This document contains no calculations or measurements, only machine-learned estimates of what each named method would give. Some random noise has been added.

Entry for the Bi(0001)/YOF(0001) interface after the addition of B at a coverage of 1.57 ML (remark: this method failed a lab check: a work of adhesion's change between two substrates): ML-estimated r²SCAN+rVV10 work of separation = 0.1 J m-2.
At the ML-estimated HSE06 hybrid DFT level, the total binding energy (neutral cluster relative to all its separate neutral parts, positive if bound) for the vacancy-dopant cluster TeB2V in diamond cubic Si (Fd-3m) is 4.6 eV.
Next is the Mo(110)/NbB(111) boundary decorated with 8.7 H atoms per square nanometre (remark: this method has passed no lab check, and failed one on pairs that react), where ML-estimated r²SCAN+rVV10 puts the interfacial work of separation at about 3.5 J m-2.
The predicted relaxed separation work (lower of the values for leaving the impurity on the film or on the substrate) for Cd(0001)/V-terminated SrVO3(001) with 11.0 atoms/nm² of B between film and substrate (remark: this method has passed no lab check, and failed one on pairs that react), using ML-estimated r²SCAN+rVV10, is 1.5 J m-2.
The ML-estimated HSE06 hybrid DFT result for the binding energy of the added interstitial of a single In2V defect in diamond-cubic Ge (Fd-3m) after capturing Mn at an interstitial site (remark: all defects neutral) is about 1.97 eV.
